Values estimated by a neural network (not simulated directly)

With ML-r²SCAN, we obtain for CaLu4NaO8Rb in P21/m a vibrational Helmholtz free energy at 600 K of -85 meV per atom. With ML-r²SCAN, we obtain for Pr2Ge2TeS3 in P-1 a vibrational Helmholtz free energy at 600 K of -172 meV per atom. With ML-r²SCAN, we obtain for Ba3Al2As4 in C2/c a vibrational Helmholtz free energy at 600 K of -188 meV per atom. Calculations on ordered Ba0.75Ca0.25Te in Cmmm with ML-r²SCAN+rVV10 yield a vibrational Helmholtz free energy at 600 K of -251 meV per atom. With ML-r²SCAN, we obtain for BaCs2O6Sn2 in I4/mmm a vibrational Helmholtz free energy at 600 K of -108 meV per atom. Calculations on Ag2F6IrLi in P21/c with ML-r²SCAN yield a vibrational Helmholtz free energy at 600 K of -124 meV per atom. With ML-r²SCAN, we obtain for Ba2Ca4O11Sb2 in P21/m a vibrational Helmholtz free energy at 600 K of -70 meV per atom. With ML-r²SCAN+rVV10, we obtain for Ga2PdS4 in P-3m1 a vibrational Helmholtz free energy at 600 K of -120 meV per atom. Calculations on CrO6PdSn in P42nm with ML-r²SCAN+U yield a vibrational Helmholtz free energy at 600 K of -20 meV per atom. Calculations on Ba3CoFeMn3Sn4 in Pc with ML-r²SCAN yield a vibrational Helmholtz free energy at 600 K of -215 meV per atom. With ML-r²SCAN+rVV10, we obtain for AgIn3Sb2Se2 in P-4m2 a vibrational Helmholtz free energy at 600 K of -227 meV per atom. With ML-r²SCAN+U, we obtain for GdMn2O5Sr in P4/nmm a vibrational Helmholtz free energy at 600 K of -80 meV per atom. With ML-r²SCAN, we obtain for MgCo3Si7 in R-3c a vibrational Helmholtz free energy at 600 K of -67 meV per atom. With ML-r²SCAN, we obtain for LaNbO6Ti in P312 a vibrational Helmholtz free energy at 600 K of -54 meV per atom. Calculations on Cu2HgOS3Sn in Cm with ML-r²SCAN yield a vibrational Helmholtz free energy at 600 K of -157 meV per atom. With ML-r²SCAN, we obtain for Hf2FeCo in Pbcn a vibrational Helmholtz free energy at 600 K of -161 meV per atom.